Machine-learning estimates for possibly hypothetical materials

| crystal | space group | system | functional | remark | formation energy with Fermi level at valence band top (charge +1) [eV] |
|---|---|---|---|---|---|
| AgLaSrSe₂S | Cmcm, #63 | Zr atom occupying a La lattice site (ZrLa), under the most favorable growth conditions for the defect | ML-r2SCAN+rVV10 with HSE06 band edges | further charges may be stable | -0.10 |
| Sc₄CO₄ | Cmc2₁, #36 | C antisite on the Sc site (CSc), under the most favorable growth conditions for the defect | ML-r2SCAN with HSE06 band edges | further charges may be stable | 3.98 |